Values estimated by a neural network:

Ag2HgSiTeSe3 (P1) by ML-r²SCANh → formation energy per atom -0.31 eV atom⁻¹
As2TeS2 (Cm) by an ML model of a calculation of effective masses (r²SCAN on HSE06's structure, without spin-orbit coupling) → average hole effective mass 0.59 mₑ
Pd<sub>3</sub>ScSr<sub>2</sub>As<sub>4</sub> (P-4m2, no. 115) by ML-HSE06 → estimated energy gap 0.00 eV
Rh<sub>2</sub>Ta(001) slab (I4/mmm, no. 139) by ML-r2SCAN → work function φ 4.33 eV
ordered Mg<sub>0.75</sub>Hg<sub>0.25</sub>Se (P-43m, no. 215) by ML-r²SCAN+rVV10 (remark: without LO-TO splitting) → highest phonon wavenumber at q = 0 (without LO–TO splitting) 298 cm⁻¹
CaSr<sub>3</sub>Ge<sub>4</sub>Se<sub>2</sub>S<sub>6</sub> (Pnma, no. 62) by ML-HSE06 → estimated energy gap 1.97 eV
BiZnAu (Cmcm, no. 63) by ML-r2SCAN → electron-phonon resistivity at 300 K 28.7 micro-ohm cm
Y<sub>7</sub>BaC<sub>56</sub>(010) slab (Cmmm, no. 65) by ML-r2SCAN → work function φ 3.00 eV